Estimates, from a fitted model

For each compound: ML-estimated Poisson's ratio; ML-estimated thermal conductivity [W/mK]; ML-estimated Debye temperature [kelvin]; ML-estimated bulk modulus [GPa]
cubic MoNbPt (Im-3m, No. 229): 0.34, 18.6, 321, 262
La3TaO7: 0.27, 1.32, 404, 124
Hf3Fe2B14: 0.17, 27.6, 720, 232
Br2C30Eu9H14: 0.30, 3.19, 271, 32.1
KEr6H9O14: 0.28, 2.04, 404, 93